Approximate values from a learned model for materials that may not exist (not simulated directly)

With ML-r2SCAN meta-GGA, we obtain for SrSc2TiS6 [P-31m] a compression modulus of 49 GPa.
With ML-r2SCAN+rVV10, we obtain for the (100) surface of GaSn2Bi [P4/mmm] an electron work function of 4.2 eV.
Calculations on a (110)-oriented surface of Gd2Tc2O7 [Fd-3m] with ML-r2SCAN meta-GGA yield an ionization potential (IP) of 4.0 eV.
Calculations on the interface of KTaxSb1−xO3 (x = 0.5) with Sr0.5Pb0.5Sn0.5Ti0.5O3, pseudomorphic on KNbO3(001) with an ML model of a dielectric-dependent hybrid with spin–orbit coupling (remark: this method failed a lab check) yield a VBM of the first layer relative to the second layer of -1.2 eV.
Calculations on amorphous indium phosphorus oxide (In0.69P0.31O1.81) with ML-r2SCAN+rVV10 (remark: a learned potential made the glass) yield a per-atom formation energy of -2.1 eV per atom.
With ML-r2SCAN+rVV10 with HSE06 band edges, we obtain for R-3m RbLaO2(10-11) on Fm-3m ZrO2(111), fit 2 a VBM of the film relative to the substrate of 1.7 eV.
Calculations on Y2Se [P-3m1] with ML-r2SCAN+D4 yield a compression modulus of 58 GPa.
Calculations on Ti6Ir5Au2 [Cmcm] with ML-r2SCAN meta-GGA yield a modulus of rigidity (G) of 70 GPa.
With ML-r2SCAN+rVV10, we obtain for Y2SiS [I41/amd] a ΔHf of -1.6 eV per atom.
With ML-DFT (PBEsol), we obtain for a (0001)-oriented surface of Zr12CuC8 [R-3m] an electron work function of 4.3 eV.
With ML-HSE06 with spin–orbit coupling, we obtain for the interface of Ge1−xSnx (x = 0.125) with InxGa1−xAs (x = 0.0625), pseudomorphic on Ge(110) (remark: this method failed a lab check) a VBM of the first layer relative to the second layer of 0.8 eV.
With ML-r2SCAN meta-GGA, we obtain for EuRhSn2 [Cmcm] a modulus of rigidity (G) of 32 GPa.
Calculations on Y9Ag3N2 [P-3m1] with ML-r2SCAN meta-GGA yield an orientation-averaged linear expansion coefficient α(300 K) of 11 ×10⁻⁶ K⁻¹.
Calculations on the (010) surface of Pd13Te2 [P-1] with ML-r2SCAN meta-GGA yield an energy of hydrogen adsorption with the regularized-restored SCAN (r²SCAN) functional of -0.6 eV.
Calculations on a neutral vacant chromium site in Cr3Se4 [C2/m] (Cr-rich growth conditions) with ML-r2SCAN+rVV10 yield an E_form of 1.2 eV.
Calculations on a (11-20)-oriented surface of CdAlAsSe [R3m] with an ML model of the study of adsorption in HSE06+D4 (starting from r2SCAN+rVV10's structures) yield a C adsorption energy (HSE06+D4) of 4.2 eV.
With ML-r2SCAN+rVV10, we obtain for amorphous silicon aluminum tellurium boron oxide (Si0.38Al0.25Te0.23B0.14O1.805) (remark: a learned potential made the glass) a mass density of 3.2 g cm⁻³.
With ML-HSE06 hybrid DFT, we obtain for a (10-1)-oriented surface of CaBiO3 [P21/c] (from the bulk band edges) an ionization potential (IP) of 5.2 eV.
With ML-HSE06 hybrid DFT, we obtain for Li4InCeO6 [C222] a predicted band-gap energy of 2.7 eV.
Calculations on a (010)-oriented surface of LiTh2As2N [P-1] with ML-r2SCAN meta-GGA yield a γ_surf of 0.9 J m⁻².
Calculations on the interface of BaTiO3 with LaAlxSc1−xO3 (x = 0.25), pseudomorphic on SrTiO3(001) with an ML model of a dielectric-dependent hybrid with spin–orbit coupling (remark: this method failed a lab check) yield a VBM of the first layer relative to the second layer of 0.2 eV.
With ML-HSE06 with spin–orbit coupling, we obtain for In0.75Ga0.25As0.3125P0.6875/Al0.25Ga0.75As0.75Sb0.25 on InP(001) (remark: this method failed a lab check) a CBM of the second layer relative to the first layer of 0.3 eV.
Calculations on a neutral vacant palladium site in TaPd2 [Immm] (Pd-rich growth conditions) with ML-r2SCAN meta-GGA yield an E_form of 2.4 eV.
With ML-r2SCAN+rVV10, we obtain for the tetragonal V3B2(100)/cubic ZrRh3(100) interface (remark: this method failed a lab check) a work of interfacial separation of 5.6 J m⁻².